## ScTa₆Ni₆Ge₉ in P-4m2, #115, neutral vacant germanium site, Ge-rich chemical potentials
ML-r²SCAN results
energy of formation: 2.31 eV

## Ca₃Ce₄C₂Br₁₀ in P-1, #2
ML-r2SCAN+rVV10 results
E_f: -1.89 eV/atom